Properties predicted by machine learning for known or invented materials:

CdS/InAs heterostructure on a (001) InP substrate by ML-HSE06 + SOC (remark: this method failed a lab check) -> valence band offset Ev(CdS) − Ev(InAs) -1.48 eV
In0.5Al0.5As0.6875Sb0.3125/Al0.375Ga0.625Sb on GaSb(001) by ML-HSE06 + SOC (remark: this method failed a lab check) -> valence band offset Ev(In0.5Al0.5As0.6875Sb0.3125) − Ev(Al0.375Ga0.625Sb) -0.38 eV
Ge/GaAs0.625P0.1875Sb0.1875 heterostructure on a (110) Ge substrate by ML-HSE06 + SOC (remark: this method failed a lab check) -> valence band offset Ev(Ge) − Ev(GaAs0.625P0.1875Sb0.1875) 0.38 eV
Al0.4375Ga0.5625Sb/In0.5625Al0.4375As heterostructure on a (001) AlAs0.375P0.625 substrate by ML-HSE06 + SOC (remark: this method failed a lab check) -> valence band offset Ev(Al0.4375Ga0.5625Sb) − Ev(In0.5625Al0.4375As) 1.05 eV
In0.25Ga0.75As/In0.3125Al0.4375Ga0.25As0.625P0.375 heterostructure on a (001) GaAs substrate by ML-HSE06 + SOC (remark: this method failed a lab check) -> valence band offset Ev(In0.25Ga0.75As) − Ev(In0.3125Al0.4375Ga0.25As0.625P0.375) 0.44 eV
MgS0.8125Se0.1875/GaAs0.1875P0.1875Sb0.625 on GaAs(001) by ML-HSE06 + SOC (remark: this method failed a lab check) -> valence band offset Ev(MgS0.8125Se0.1875) − Ev(GaAs0.1875P0.1875Sb0.625) -2.49 eV
In0.5625Al0.1875Ga0.25As/In0.0625Ga0.9375As heterostructure on a (001) In0.25Al0.75As substrate by ML-HSE06 + SOC (remark: this method failed a lab check) -> valence band offset Ev(In0.5625Al0.1875Ga0.25As) − Ev(In0.0625Ga0.9375As) -0.07 eV
Hg0.25Zn0.4375Cd0.3125Se/In0.375Al0.625As0.75Sb0.25 on Zn0.75Cd0.25Se(001) by ML-HSE06 + SOC (remark: this method failed a lab check) -> valence band offset Ev(Hg0.25Zn0.4375Cd0.3125Se) − Ev(In0.375Al0.625As0.75Sb0.25) -0.73 eV
InP/In0.5Al0.5As on AlAs0.375Sb0.625(001) by ML-HSE06 + SOC (remark: this method failed a lab check) -> valence band offset Ev(InP) − Ev(In0.5Al0.5As) -0.15 eV
AlAs/InP on In0.75Al0.25As(001) by ML-HSE06 + SOC (remark: this method failed a lab check) -> valence band offset Ev(AlAs) − Ev(InP) 0.08 eV
In0.125Al0.8125Ga0.0625As0.1875P0.8125/Zn0.875Mg0.125Te heterostructure on a (001) GaSb substrate by ML-HSE06 + SOC (remark: this method failed a lab check) -> valence band offset Ev(In0.125Al0.8125Ga0.0625As0.1875P0.8125) − Ev(Zn0.875Mg0.125Te) -0.11 eV
GaAs0.625P0.125Sb0.25/In0.125Ga0.875As heterostructure on a (001) InP substrate by ML-HSE06 + SOC (remark: this method failed a lab check) -> valence band offset Ev(GaAs0.625P0.125Sb0.25) − Ev(In0.125Ga0.875As) 0.16 eV
GaAs0.75Sb0.25/In0.25Al0.75As0.5625Sb0.4375 on InP(110) by ML-HSE06 + SOC (remark: this method failed a lab check) -> valence band offset Ev(GaAs0.75Sb0.25) − Ev(In0.25Al0.75As0.5625Sb0.4375) 0.19 eV
In0.9375Ga0.0625As0.9375Sb0.0625/AlAs heterostructure on a (001) InP substrate by ML-HSE06 + SOC (remark: this method failed a lab check) -> valence band offset Ev(In0.9375Ga0.0625As0.9375Sb0.0625) − Ev(AlAs) 0.61 eV
Ge0.875Sn0.125/Si0.15625Ge0.84375 heterostructure on a (001) Si0.25Ge0.75 substrate by ML-HSE06 + SOC (remark: this method failed a lab check) -> valence band offset Ev(Ge0.875Sn0.125) − Ev(Si0.15625Ge0.84375) 0.43 eV
Al0.1875Ga0.8125N/In0.0625Al0.3125Ga0.625N heterostructure on a (0001) AlN substrate by ML-HSE06 + SOC (remark: this method failed a lab check) -> valence band offset Ev(Al0.1875Ga0.8125N) − Ev(In0.0625Al0.3125Ga0.625N) -0.04 eV
InAs0.8125Sb0.1875/InAs0.5625P0.4375 heterostructure on a (001) GaSb substrate by ML-HSE06 + SOC (remark: this method failed a lab check) -> valence band offset Ev(InAs0.8125Sb0.1875) − Ev(InAs0.5625P0.4375) 0.31 eV
In0.375Ga0.625As/In0.1875Al0.8125As heterostructure on a (001) GaSb substrate by ML-HSE06 + SOC (remark: this method failed a lab check) -> valence band offset Ev(In0.375Ga0.625As) − Ev(In0.1875Al0.8125As) 0.36 eV
Hg0.5625Zn0.4375S0.5Se0.5/Hg0.5Zn0.5S on ZnSe(001) by ML-HSE06 + SOC (remark: this method failed a lab check) -> valence band offset Ev(Hg0.5625Zn0.4375S0.5Se0.5) − Ev(Hg0.5Zn0.5S) 0.39 eV
Hg0.1875Zn0.8125S0.25Se0.75/In0.25Al0.4375Ga0.3125As0.875P0.125 on InP(001) by ML-HSE06 + SOC (remark: this method failed a lab check) -> valence band offset Ev(Hg0.1875Zn0.8125S0.25Se0.75) − Ev(In0.25Al0.4375Ga0.3125As0.875P0.125) -0.49 eV
In0.625Ga0.375P/Al0.25Ga0.75As0.8125Sb0.1875 on InP(001) by ML-HSE06 + SOC (remark: this method failed a lab check) -> valence band offset Ev(In0.625Ga0.375P) − Ev(Al0.25Ga0.75As0.8125Sb0.1875) -0.45 eV
In0.1875Al0.5625Ga0.25Sb/Al0.4375Ga0.5625As on Zn0.6875Cd0.3125S(110) by ML-HSE06 + SOC (remark: this method failed a lab check) -> valence band offset Ev(In0.1875Al0.5625Ga0.25Sb) − Ev(Al0.4375Ga0.5625As) 1.29 eV
Al0.3125Ga0.6875As/In0.625Al0.375As heterostructure on a (001) GaAs substrate by ML-HSE06 + SOC (remark: this method failed a lab check) -> valence band offset Ev(Al0.3125Ga0.6875As) − Ev(In0.625Al0.375As) -0.19 eV
InP/AlAs0.5625Sb0.4375 heterostructure on a (001) GaAs substrate by ML-HSE06 + SOC (remark: this method failed a lab check) -> valence band offset Ev(InP) − Ev(AlAs0.5625Sb0.4375) -0.49 eV